Predictions of a model fitted to DFT:

1. monoclinic cesium hafnium telluride (CsHf2Te4) [P2/m]: ML-r²SCAN+rVV10 estimated band gap 0.0 eV
2. monoclinic magnesium mercury chloride (Mg2HgCl6) [P21]: ML-G0W0 with spin-orbit coupling estimated band gap 5.3 eV
3. rhombohedral Cs2K2SrCd3F12 [R-3m]: ML-r²SCAN electronic permittivity 2.3
4. rhombohedral manganese rhodium nitride (Mn2RhN) [R3m], (01-12) surface: an ML model of the study of adsorption in HSE06+D4 (starting from r²SCAN's structures) adsorption energy of H by HSE06+D4 -0.7 eV
5. tetragonal NbGa3(001)/tetragonal TaNi2(112): ML-r²SCAN+rVV10 (remark: this method failed a lab check) work of separation 4.2 J/m²
6. monolayer PtS2 on Nb2CS2: ML-r²SCAN+rVV10 unrelaxed work of separation 0.3 J/m²
7. triclinic Re3HSe4 [P-1]: ML-r²SCAN electronic permittivity by r2SCAN 10
8. monoclinic RbLaSiSe4 [P21], (001) surface: ML-r²SCAN+rVV10 ionization energy 4.1 eV
9. Fd-3m Ca2Nb2O7(110) on F-43m InSb(100): ML-r²SCAN+rVV10 (remark: this method failed a lab check) work of separation 0.5 J/m²
10. Lu(OH)Se [P21/m]: ML-r²SCAN mean lattice thermal conductivity with one isotope of each element at 300 K by the Boltzmann equation in r2SCAN 5 W/(m K)
11. cubic ordered Mg0.25Hg0.75S [P-43m]: ML-G0W0 with spin-orbit coupling estimated band gap 1.4 eV
12. amorphous Si66Ba18Al16 oxynitride with 38% N: ML-r²SCAN+rVV10 (remark: a learned potential made the glass) density 3.4 g/cm³
13. LaCl3 [P63/m], at 300 K: ML-r²SCAN+rVV10 isotopically pure lattice thermal conductivity 2.8 W/(m K)
14. amorphous Gd2Ti2O7 on GaN: ML-r²SCAN with hybrid band edges (remark: a learned potential made the glass; this method failed a lab check) electron barrier 1.1 eV
15. orthorhombic Ti-Ag compound TiAg2 [Fddd], silver–titanium anti-site defect pair, charge: 0: ML-r²SCAN energy to exchange two nearby atoms 0.9 eV
16. amorphous Ge9Ga9Se46S36: an ML model of a learned potential density 3.4 g/cm³
17. trigonal Ca2(CO2)Cl2 [P-3m1]: ML-HSE06 electronic permittivity 2.6
18. tetragonal potassium iridium phosphide (K3Ir4P4) [I4/mmm]: ML-r²SCAN (remark: without LO-TO splitting) highest zone-center phonon frequency 431 cm-1
19. Sc5Si3 on O-terminated diamond(001): ML-r²SCAN with HSE06 band edges (remark: this method failed a lab check) electron barrier 3.2 eV
20. monoclinic strontium tungsten oxide (Sr3W2O9) [C2/c]: ML-r²SCANh static dielectric constant 47
21. GdMoO4Br [P-1], (100) surface: ML-r²SCAN surface energy 0.4 J/m2
22. orthorhombic Hf-Ga compound HfGa2 [Cmcm], (010) surface: ML-r²SCAN adsorption energy of OH by r2SCAN -0.9 eV
23. Mg impurity in HCP Co at T = 400 K: ML-r²SCAN free energy of segregation to grain boundaries -0.5 eV
24. NiPd3 [I4/mmm], (103) surface: ML-r²SCAN surface energy 1.7 J/m2
25. monoclinic K2YIO6 [P21/c]: ML-r²SCAN estimated band gap 3.3 eV
26. trigonal LaGeSbO6 [P312]: ML-G0W0 with spin-orbit coupling estimated band gap 6.2 eV
27. glassy Si49B24C22N5 (2.080 g/cm3): ML-r²SCAN+rVV10 (remark: a learned potential made the glass) formation energy 0.3 eV/atom
28. monoclinic Pd-Ag compound Pd2Ag [C2/m], neutral palladium vacancy, Pd-rich: ML-r²SCAN formation energy 0.9 eV
29. rhombohedral molybdenum nitride (Mo5N4) [R3m]: ML-r²SCAN plasma frequency 3.4 eV
30. tetragonal Mn-Au-Zn compound MnAu2Zn5 [I4/mmm], (103) surface: ML-r²SCAN surface energy 1.1 J/m2
31. rhombohedral Mo-Be compound MoBe3 [R-3m], (11-23) surface: ML-r²SCAN work function 4.7 eV
32. rhombohedral Ba6ScGa(BO3)6 [R-3]: ML-r²SCAN static dielectric constant 11